{"formula": "interface of Al0.125Ga0.875Sb with In0.4375Al0.5625As0.6875Sb0.3125 (substrate: In0.125Al0.875Sb(001))", "xc": "ML-HSE06 + spin-orbit coupling", "remark": "this method failed a lab check", "valence band offset of Al0.125Ga0.875Sb with respect to In0.4375Al0.5625As0.6875Sb0.3125 [eV]": 0.4}
{"formula": "interface of GaP with Al0.75Ga0.25P (substrate: Zn0.875Cd0.125S(001))", "xc": "ML-HSE06 + spin-orbit coupling", "remark": "this method failed a lab check", "valence band offset of GaP with respect to Al0.75Ga0.25P [eV]": 0.5}
{"formula": "interface of Zn0.9375Mg0.0625Se with GaAs (substrate: GaAs(110))", "xc": "ML-HSE06 + spin-orbit coupling", "remark": "this method failed a lab check", "valence band offset of Zn0.9375Mg0.0625Se with respect to GaAs [eV]": -1.0}
{"formula": "interface of In0.4375Al0.5625As with InP (substrate: In0.25Al0.75As(001))", "xc": "ML-HSE06 + spin-orbit coupling", "remark": "this method failed a lab check", "valence band offset of In0.4375Al0.5625As with respect to InP [eV]": 0.1}
{"formula": "interface of ZnS0.0625Se0.9375 with Al0.5625Ga0.4375As0.8125Sb0.1875 (substrate: GaAs(110))", "xc": "ML-HSE06 + spin-orbit coupling", "remark": "this method failed a lab check", "valence band offset of ZnS0.0625Se0.9375 with respect to Al0.5625Ga0.4375As0.8125Sb0.1875 [eV]": -1.1}
{"formula": "interface of In0.8125Ga0.1875As with In0.3125Ga0.6875Sb (substrate: InP(110))", "xc": "ML-HSE06 + spin-orbit coupling", "remark": "this method failed a lab check", "valence band offset of In0.8125Ga0.1875As with respect to In0.3125Ga0.6875Sb [eV]": -0.9}
{"formula": "In0.0625Ga0.9375P0.75Sb0.25/In0.125Al0.25Ga0.625As on GaSb(110)", "xc": "ML-HSE06 + spin-orbit coupling", "remark": "this method failed a lab check", "valence band offset of In0.0625Ga0.9375P0.75Sb0.25 with respect to In0.125Al0.25Ga0.625As [eV]": 0.2}
{"formula": "interface of In0.5Ga0.5P with Cd0.1875Mg0.8125S (substrate: Al0.625Ga0.375As(110))", "xc": "ML-HSE06 + spin-orbit coupling", "remark": "this method failed a lab check", "valence band offset of In0.5Ga0.5P with respect to Cd0.1875Mg0.8125S [eV]": 1.8}
{"formula": "interface of In0.5Ga0.5P with Al0.8125Ga0.1875As0.125P0.875 (substrate: In0.875Al0.125As(110))", "xc": "ML-HSE06 + spin-orbit coupling", "remark": "this method failed a lab check", "valence band offset of In0.5Ga0.5P with respect to Al0.8125Ga0.1875As0.125P0.875 [eV]": 0.2}
{"formula": "interface of AlAs0.125P0.875 with In0.125Ga0.875As0.875Sb0.125 (substrate: GaAs(001))", "xc": "ML-HSE06 + spin-orbit coupling", "remark": "this method failed a lab check", "valence band offset of AlAs0.125P0.875 with respect to In0.125Ga0.875As0.875Sb0.125 [eV]": -1.1}
{"formula": "interface of In0.375Al0.625P with GaAs (substrate: GaSb(110))", "xc": "ML-HSE06 + spin-orbit coupling", "remark": "this method failed a lab check", "valence band offset of In0.375Al0.625P with respect to GaAs [eV]": -0.6}
{"formula": "interface of CdS0.5Se0.5 with AlAs0.1875Sb0.8125 (substrate: GaAs(001))", "xc": "ML-HSE06 + spin-orbit coupling", "remark": "this method failed a lab check", "valence band offset of CdS0.5Se0.5 with respect to AlAs0.1875Sb0.8125 [eV]": -1.6}
{"formula": "GaAs0.3125P0.6875/Si0.65625Ge0.34375 on Ge(110)", "xc": "ML-HSE06 + spin-orbit coupling", "remark": "this method failed a lab check", "valence band offset of GaAs0.3125P0.6875 with respect to Si0.65625Ge0.34375 [eV]": -0.3}
{"formula": "interface of AlAs0.5625P0.4375 with Mg0.375Zn0.5Cd0.125Te (substrate: GaAs(001))", "xc": "ML-HSE06 + spin-orbit coupling", "remark": "this method failed a lab check", "valence band offset of AlAs0.5625P0.4375 with respect to Mg0.375Zn0.5Cd0.125Te [eV]": -0.8}
{"formula": "Al0.5Ga0.5P/In0.25Al0.5625Ga0.1875As0.3125P0.6875 on GaAs(001)", "xc": "ML-HSE06 + spin-orbit coupling", "remark": "this method failed a lab check", "valence band offset of Al0.5Ga0.5P with respect to In0.25Al0.5625Ga0.1875As0.3125P0.6875 [eV]": 0.0}
{"formula": "interface of Si with In0.25Al0.75As0.875P0.125 (substrate: InP(110))", "xc": "ML-HSE06 + spin-orbit coupling", "remark": "this method failed a lab check", "valence band offset of Si with respect to In0.25Al0.75As0.875P0.125 [eV]": 0.4}
{"formula": "interface of GaSb with CdSe (substrate: GaSb(001))", "xc": "ML-HSE06 + spin-orbit coupling", "remark": "this method failed a lab check", "valence band offset of GaSb with respect to CdSe [eV]": 1.4}
{"formula": "interface of Hg0.125Cd0.875S0.5625Te0.4375 with CdSe (substrate: InP(001))", "xc": "ML-HSE06 + spin-orbit coupling", "remark": "this method failed a lab check", "valence band offset of Hg0.125Cd0.875S0.5625Te0.4375 with respect to CdSe [eV]": 0.4}
{"formula": "interface of AlAs0.75Sb0.25 with ZnS0.1875Se0.8125 (substrate: GaAs(110))", "xc": "ML-HSE06 + spin-orbit coupling", "remark": "this method failed a lab check", "valence band offset of AlAs0.75Sb0.25 with respect to ZnS0.1875Se0.8125 [eV]": 1.1}
{"formula": "interface of In0.375Ga0.625As with Al0.8125Ga0.1875As0.5625P0.4375 (substrate: InAs(110))", "xc": "ML-HSE06 + spin-orbit coupling", "remark": "this method failed a lab check", "valence band offset of In0.375Ga0.625As with respect to Al0.8125Ga0.1875As0.5625P0.4375 [eV]": 0.4}
{"formula": "Si0.90625Ge0.09375/Si on Si0.5Ge0.5(001)", "xc": "ML-HSE06 + spin-orbit coupling", "remark": "this method failed a lab check", "valence band offset of Si0.90625Ge0.09375 with respect to Si [eV]": 0.0}
{"formula": "In0.1875Ga0.8125As0.0625Sb0.9375/AlAs0.5Sb0.5 on GaSb(001)", "xc": "ML-HSE06 + spin-orbit coupling", "remark": "this method failed a lab check", "valence band offset of In0.1875Ga0.8125As0.0625Sb0.9375 with respect to AlAs0.5Sb0.5 [eV]": 0.6}
{"formula": "interface of CdS0.75Te0.25 with Zn0.6875Cd0.3125Se0.25Te0.75 (substrate: GaAs0.375Sb0.625(001))", "xc": "ML-HSE06 + spin-orbit coupling", "remark": "this method failed a lab check", "valence band offset of CdS0.75Te0.25 with respect to Zn0.6875Cd0.3125Se0.25Te0.75 [eV]": -0.6}
{"formula": "AlSb/In0.5Al0.5As on GaSb(001)", "xc": "ML-HSE06 + spin-orbit coupling", "remark": "this method failed a lab check", "valence band offset of AlSb with respect to In0.5Al0.5As [eV]": 0.3}